Predictions of a model fitted to DFT for known or invented materials (not first-principles results).

crystal	space group	theory	static permittivity
trigonal Ca1 F6 Mn1 Pt1	No. 163	ML-r²SCAN and HSE06	6.46
monoclinic Ba1 K2 N30 Sr3	No. 13	ML-DFT (r2SCAN)	7.6
orthorhombic barium orthosilicate (Ba₂SiO₄)	No. 70	ML-DFT (r2SCAN)	12.5
monoclinic NaLi(SeO₄)F·2H₂O	No. 11	ML-DFT (r2SCAN)	5.92